Rough figures, taken from calculations and perturbed at random

Compound & Space group & Case & Functional & Remark & Result \\
\hline
monoclinic HfO2 & P21/c & F_O-S_O complex & approximate HSE06 & F_O–S_O(+7) is lower with its parts further apart; F_O–S_O(+7) may not be converged; the host may rearrange around S_O(+6); S_O(+6) may not be converged; a level of F_O–S_O may be missing & complex binding energy, F_O(+1) + S_O(+6) → F_O–S_O(+7) -0.86 eV \\
beta-Si3N4 & P63/m & Sn atom occupying a Si site & approximate HSE06 & - & (0/-2) level measured from the valence band maximum 4.05 eV \\
ZnS & F-43m & O_S–V_S pair with charge +2, zinc-blende & approximate r2SCAN & - & activation energy for migration (in all three dimensions) 1.57 eV \\
alpha-Al2O3 & R-3c & substitutional calcium on the aluminum sublattice next to interstitial copper & approximate HSE06 & - & binding energy (positive if they attract) (Ca_Al(0) + Cu_i(+2) → Ca_Al–Cu_i(+2)) 1.4 eV \\